Estimates, from a fitted model

For each compound: ML-estimated formation enthalpy [eV/atom]; ML-estimated Debye temperature Θ_D [kelvin]
PrFe2H3O5 = -1.9 390
Na₂La₄O₇ = -3.2 360
Cu₃SbTi₄ = -0.30 330
InH₃ = 0.33 230
ZnCoP₃ = -0.41 500
SrBaO₂ = -2.9 340
Sb1.81As2.19 = -0.05 240
ZrZn₂O₄ = -2.7 480
CoCl₃ = -0.9 230
Mg2C = -0.06 800
Cs₂NaNdBr₆ (Fm-3m, No. 225) = -2.2 140
Cd₂N₆ = 0.53 240
NiAsH3S5 = -0.27 260
CoAsO4 = -1.3 410
Zn4AgClO4 = -1.5 280
K2CrS4 = -1.0 210
AlOF = -3.7 830
TlBaI₃ (Cmcm, No. 63) = -1.5 110
BrF = -0.58 140
LiDy₄SbMo₆O₂₇ = -2.5 340
KAgS = -0.79 220
WCr2 = 0.05 470
CoCu3 = 0.07 360
Eu₂S₃O₁₂ = -2.2 330
Sn₆Al₃Br₂F₁₉ = -2.8 210
PrOF = -4.2 380
Ti₇As₄ = -1.0 380
Rb₂PdCl₄ = -1.6 160
Sr₂CeMg₂H₁₁ = -0.51 460
Ta₂CuNi = -0.14 290
O₂Br₅ = -0.08 130
CaTm₂O₄ = -3.8 410